Estimated by a model fitted to DFT

Within surrogate HSE06, one Fe atom in place of a host In atom and substitutional Re on the In site on neighbouring sites in bixbyite In2O3 in Ia-3 is found to have a binding energy (positive if they attract) (Fermi level at the conduction band's bottom) of 0.67 eV. Within ML-HSE06, the Be_Zn-Na_Zn pair in wurtzite ZnO is found to have a binding energy evaluated at the conduction band's bottom of 0.18 eV. Within ML-estimated HSE06, one Cr atom in an interstitial position paired with Mo occupying one Ga site at nearest-neighbour distance in β-Ga2O3 is found to have an energy lowering upon pairing, Mo_Ga(+1) + Cr_i(+2) → Mo_Ga–Cr_i(+3) of -0.65 eV. W substituting for Zr immediately neighbouring a single N atom replacing O in monoclinic ZrO2 was studied in surrogate HSE06, where its binding energy associated with N_O(-1) + W_Zr(0) → N_O–W_Zr(-1) equals 0.2 eV. Iron on the hafnium site next to tantalum at a hafnium site in monoclinic HfO2 was studied in ML-predicted HSE06, where its energy released by the reaction Fe_Hf(+1) + Ta_Hf(+1) → Fe_Hf–Ta_Hf(+2) equals -0.18 eV. Within ML-estimated HSE06, a complex of the K_Zn substitutional defect and one Ta atom in place of a host Ga atom at nearest-neighbour separation in crystalline InGaZnO4, with Ga and Zn ordered in rows is found to have a neutral complex dissociation energy of 3.06 eV. Within surrogate HSE06, a single Re atom replacing Si immediately neighbouring a single Zr atom replacing Si in alpha-quartz SiO2 in P3221 is found to have a charge-conserving binding energy for Re_Si(-1) + Zr_Si(0) → Re_Si–Zr_Si(-1) of 0.73 eV. Within ML-HSE06, N substituting for O with the Be monovacancy as its nearest neighbour in wurtzite BeO (remark: shallow levels aren't counted) is found to have a 0/-1 level relative to the VBM of 2.65 eV. C-site Sn with an adjacent C vacancy in charge state +2 in SiC (3C) was studied in ML-predicted r2SCAN, where its migration barrier equals 7.39 eV. K on C's site next to interstitial Na in cubic diamond (C) was studied in estimated HSE06, where its binding energy (positive if they attract) (between neutral defects) equals 6.62 eV. The 0 state of mobile interstitial Te in TiO2 (anatase) was studied in ML-r2SCAN, where its migration barrier equals 0.99 eV. Mn substituting for Ga as a nearest neighbour of S at a site normally held by N in wurtzite GaN in P63mc was studied in ML-estimated HSE06 (remark: shallow levels aren't counted), where its ε(+1/0) referenced to the valence band edge equals 1.22 eV. Interstitial molybdenum diffusion in BAs in F-43m (zinc-blende, charge +1) was studied in estimated HSE06, where its activation energy for migration equals 2.74 eV. Within ML-predicted HSE06, a complex of Na on the Al site and an O_N substitution in wurtzite AlN (remark: shallow levels aren't counted) is found to have a transition level above valence band (+1/0) of 0.65 eV. Within surrogate HSE06, the -1 state of Ta_Ga with a neighbouring V_Ga in GaAs in F-43m (zinc-blende) is found to have a migration energy of 2.06 eV. Within ML-predicted HSE06, germanium substituting for silicon paired with a vacancy on the silicon site in diamond cubic Si (remark: shallow levels aren't counted) is found to have a transition level above valence band (-1/-2) of 1.04 eV.